Estimates, from a fitted model

# ML-estimated isotropic shear modulus [gigapascals]; ML-estimated highest optical phonon frequency [cm^-1]; ML-estimated hardness [GPa]; ML-estimated melting point [kelvins]; ML-estimated atomic volume [Å^3]
Ge2Cu [I4/mcm, tetragonal] 39 241 4.90 710 16.6
VNbCr2O8 [P42/mnm, tetragonal] 90 876 12.0 1900 10.8